compound & space group & case & theory & remark & result \\
\hline
IrPS & P213 & S vacancy & ML-DD-RSH-CAM & further charges may be stable & (1+/0) defect level above the top of the valence band 0.8 eV \\
amorphous Sn0.35Ge0.27Zr0.22W0.16O2.16 & - & - & ML-r2SCAN+rVV10 & a learned potential made the glass & E_form -2.2 eV atom⁻¹ \\
AlGaSb (25% Al)/AlAs heterojunction, (001) orientation, at the in-plane lattice constant of GaSb & - & - & ML-HSE06 + SOC & this method failed a lab check & conduction band offset of the second layer with respect to the first layer -0.4 eV \\
calcium titanium oxide (CaTiO3) & No. 160 & Ti_i, in the growth environment that most promotes this defect & ML-r2SCAN with HSE06 band edges & further charges may be stable & E_form (EF at midgap) -1.9 eV \\
ZnSeTe (12.5% Te)/In0.1875Al0.8125As0.5P0.5 heterojunction, (001) orientation, at the in-plane lattice constant of GaAs & - & - & ML-HSE06 + SOC & this method failed a lab check & valence band offset of the first layer with respect to the second layer -0.1 eV \\
B13Ti4Zr83 glass & - & - & ML-r²SCAN & a learned potential made the glass & E_form 0.0 eV atom⁻¹ \\
Y6Al2Ge3Ru9Au2 & No. 65 & (110) facet & ML-r²SCAN & - & surface energy 1.7 J m-2 \\
strontium hydride bromide (SrHBr) & No. 129 & (101) facet, from the bulk band edges & ML-r²SCAN & - & IP 5.9 eV \\
HgZn3Te4 & No. 215 & neutral v_Te, tellurium-rich environment & ML-r2SCAN+rVV10 & - & E_form 2.2 eV \\
Rh6PtSnMn7 & No. 2 & - & ML-r²SCAN & - & predicted band gap 0.0 eV \\
W4BiYRb2O16 & No. 48 & - & ML-r²SCAN & - & εs 16 \\
Sr8Ti3SiPt4O24 & No. 2 & - & ML-r2SCAN, quasi-harmonic to first order & - & mean linear thermal expansion coefficient at 300 K from r2SCAN 8 10⁻⁶/K \\